Estimated by a model fitted to DFT

formula, symmetry, system, method, result
zinc-blende Si0.5Ge0.5, -, "complex of boron at the silicon position and an iron interstitial, atomically ordered alloy", ML-HSE06, "complex binding energy ((B_Si-Fe_i)^{0} formed from B_Si^{-} + Fe_i^{+}, energy cost of separating the pair) 0.53 eV"
MgO, Fm-3m, Ca on Mg's site next to N on O's site, estimated HSE06, "complex binding energy (neutral pair from neutral constituents, energy cost of separating the pair) 0.07 eV"
hafnon (hafnium orthosilicate), -, complex of tungsten at the hafnium position and a silicon interstitial, ML-estimated HSE06, "complex binding energy ((W_Hf-Si_i)^{-} formed from W_Hf^{0} + Si_i^{-}, energy cost of separating the pair) 2.96 eV"
4H-SiC, P63mc, N on C's site next to interstitial Na, ML-estimated HSE06, "complex binding energy (Fermi energy at mid-gap, energy cost of separating the pair) -0.52 eV"
2H-MoS2, P63/mmc, Al on Mo's site next to Ge on Mo's site, surrogate HSE06, "complex binding energy (Fermi energy at mid-gap, energy cost of separating the pair) -0.14 eV"
diamond cubic silicon, -, complex of a silicon vacancy and a manganese interstitial, surrogate HSE06, "complex binding energy (Fermi energy at the conduction band edge, energy cost of separating the pair) 2.78 eV"
alpha-Al2O3, R-3c, Ge on Al's site next to Li on Al's site, estimated HSE06, "complex binding energy ((Ge_Al-Li_Al)^{2+} formed from Ge_Al^{+} + Li_Al^{+}, energy cost of separating the pair) 0.03 eV"
HfZrO4, Pc, "Hf on Zr's site next to a vacancy of Zr, an ordered alloy", ML-estimated HSE06, "complex binding energy (Fermi energy at mid-gap, energy cost of separating the pair) 0.14 eV"
CuAu-I ordered In0.5Ga0.5As, -, "complex of nickel at the gallium position and a vanadium interstitial, atomically ordered alloy", ML-estimated HSE06, "complex binding energy ((Ni_Ga-vanadium_i)^{+} formed from Ni_Ga^{-} + vanadium_i^{2+}, energy cost of separating the pair) 0.81 eV"
orthorhombic Si2N2O (disilicon dinitride oxide), "Cmc21, #36", complex of lithium at the silicon position and lutetium at the silicon position, ML-HSE06, "complex binding energy ((Li_Si-Lu_Si)^{0} formed from Li_Si^{0} + Lu_Si^{0}, energy cost of separating the pair) 1.73 eV"
h-BN, P63/mmc, Mo on B's site next to interstitial Be, ML-estimated HSE06, "complex binding energy ((Mo_B-Be_i)^{-} formed from Mo_B^{-} + Be_i^{0}, energy cost of separating the pair) 1.93 eV"
monoclinic HfO2, P21/c, Re on Hf's site next to interstitial K, ML-HSE06, "complex binding energy (neutral pair from neutral constituents, energy cost of separating the pair) 1.28 eV"
alpha-germanium, -, complex of substitutional titanium and a hydrogen interstitial, ML-HSE06, "complex binding energy ((Ti_Ge-H_i)^{-} formed from Ti_Ge^{0} + H_i^{-}, energy cost of separating the pair) 0.51 eV"
monoclinic zirconium oxide, -, complex of a copper interstitial and a nickel interstitial, surrogate HSE06, "complex binding energy (Fermi energy at the conduction band edge, energy cost of separating the pair) 0.44 eV"
beta-silicon nitride, -, complex of an iron interstitial and a hydrogen interstitial, ML-estimated HSE06, "complex binding energy (neutral pair from neutral constituents, energy cost of separating the pair) 2.2 eV"
zincite (zinc(II) oxide), -, complex of silicon at the zinc position and a chromium interstitial, estimated HSE06, "complex binding energy (Fermi energy at mid-gap, energy cost of separating the pair) -1.16 eV"